Estimated by a model fitted to DFT

Crystal	Method	Remark	Result
Ni(001) bonded to Pd2Si(0001)	surrogate r2SCAN+rVV10	this method has passed no lab check, and failed one on pairs that react	separation work 3.52 J/m2
SrHg(100)/BaHfN2(001) interface	surrogate r2SCAN+rVV10	this method failed a lab check: work of separation	ideal work of separation (W_sep) 0.98 J/m2
Zn(0001)/Co2Si(100) interface	surrogate r2SCAN+rVV10	-	ideal work of separation (W_sep) 3.21 J/m2
Zr(0001) bonded to Ta2Si(101)	surrogate r2SCAN+rVV10	this method has passed no lab check, and failed one on pairs that react	separation work 4.09 J/m2
Ag3Sn(001)/FeNi3(111) interface	surrogate r2SCAN+rVV10	-	ideal work of separation (W_sep) 2.61 J/m2
NbTe4(100)/Ti6Ge5(011) interface	surrogate r2SCAN+rVV10	-	ideal work of separation (W_sep) 1.89 J/m2
P42/mnm MoO2(001) on Pm-3m PrHg(100)	surrogate r2SCAN+rVV10	-	ideal work of separation (W_sep) 3.06 J/m2
SiO2(100) [P41212]/AlF3(11-20) interface	surrogate r2SCAN+rVV10	-	ideal work of separation (W_sep) 2.04 J/m2
LuIr2(100)/Sm2O2S(01-11) interface	surrogate r2SCAN+rVV10	this method failed a lab check: work of separation	ideal work of separation (W_sep) 1.55 J/m2
Cu2SnTe3(121)/YPd3(111) interface	surrogate r2SCAN+rVV10	-	ideal work of separation (W_sep) 2 J/m2
Sn(110)/Ni2Si(100) interface	surrogate r2SCAN+rVV10	-	ideal work of separation (W_sep) 2.73 J/m2
Ta5B6(010)/RhSi(110) interface	surrogate r2SCAN+rVV10	-	ideal work of separation (W_sep) 3.97 J/m2